ScNbCu (001) in P4/nmm was studied in ML-DFT (r2SCAN), where its surface energy γ equals 1.4 J/m².
The (001) surface of Ag5Al4 in Cmcm was studied in ML-DFT (r2SCAN), where its work function φ equals 4.4 eV.
Within ML-RPBE, PtAg$_2$Au (10$\bar{1}$1) in R$\bar{3}$m is found to have a ΔE_H (RPBE) of -0.2 eV.
a-Nb–As–Se (6 at.% Nb, 14 at.% As and 80 at.% Se) was studied in ML-r2SCAN with HSE06's shift (remark: a learned potential made the glass; this method failed a lab check), where its estimated Tauc-plot optical bandgap equals 1.4 eV.
Within ML-r2SCAN+U and HSE06, BaCo(CO$_3$)F$_2$ in P6$_3$ is found to have a static dielectric constant of 9.
Within ML-DFT (r2SCAN), amorphous niobium lead silicon oxide (Pb/(Nb+Pb+Si) = 0.14, Si/(Nb+Pb+Si) = 0.08) (remark: a learned potential made the glass) is found to have a static relative permittivity ε$_r$ of 21.
Within ML-r2SCAN+rVV10 with HSE06 band edges, a Ca$_2$N contact to GaTe monolayer (remark: this method failed a lab check) is found to have an n-SBH of 0.5 eV.
Diffusion of interstitial tin in Ti$_2$Sn$_2$PdO$_9$ in P$\bar{1}$ (ion charge: 4, path: the easiest) was studied in ML-HSE06 on a learned potential's paths, where its activation energy for migration equals 1.3 eV.